Predictions of a model fitted to DFT for materials that may not exist (not calculations).

1. Ca$_{7}$TiSn$_{14}$Au$_{4}$ (No. 12): ML-DFT (r2SCAN) interband ε2 (3 eV) 14.2
2. Ba$_{5}$Ca$_{2}$Mg$_{3}$Bi$_{5}$ (No. 139): ML-r²SCAN+rVV10 interband ε2 (3 eV) 13.7
3. Y$_{2}$RhAs (No. 38): ML-DFT (r2SCAN) interband ε2 (3 eV) 12.3
4. Ba3Pt4In2Ga2 (P-3m1): ML-DFT (r2SCAN) interband ε2 (3 eV) 8.1
5. HfZn$_{2}$Si$_{2}$ (No. 139): ML-DFT (r2SCAN) interband ε2 (3 eV) 19.0
6. CrSc$_{2}$Ir (No. 119): ML-DFT (r2SCAN) interband ε2 (3 eV) 14.3
7. Sr$_{2}$Ga$_{2}$In$_{3}$ (No. 12): ML-DFT (r2SCAN) interband ε2 (3 eV) 12.2
8. La$_{4}$ScAg$_{8}$Sb$_{6}$Rh$_{6}$ (No. 1): ML-DFT (r2SCAN) interband ε2 (3 eV) 12.8
9. YMgGa$_{4}$ (No. 148): ML-DFT (r2SCAN) interband ε2 (3 eV) 18.8
10. Ti$_{4}$V$_{3}$Ag (No. 47): ML-DFT (r2SCAN) interband ε2 (3 eV) 17.8
11. Hf2BN (Cmcm): ML-DFT (r2SCAN) interband ε2 (3 eV) 10.4
12. TaNiRh$_{4}$ (No. 65): ML-DFT (r2SCAN) interband ε2 (3 eV) 23.8
13. Pd12Pt3Cu (P4/mmm): ML-DFT (r2SCAN) interband ε2 (3 eV) 10.0
14. Sr$_{10}$Pr$_{6}$HfNi$_{10}$ (No. 15): ML-DFT (r2SCAN) interband ε2 (3 eV) 8.7
15. Sr2Y4P6Pd3Pt3 (Pc): ML-r²SCAN+rVV10 interband ε2 (3 eV) 11.1
16. Mg$_{2}$Cu$_{5}$Sn (No. 55): ML-DFT (r2SCAN) interband ε2 (3 eV) 9.1